Values estimated by a neural network for possibly hypothetical materials (not first-principles results)

Formula & Space group & Case & Method & Ionization energy [eV] \\
\hline
cubic Mg3MnTe4 (magnesium manganese telluride) & P-43m, No. 215 & (100) slab, from the bulk band edges & ML-HSE06 & 7.56 \\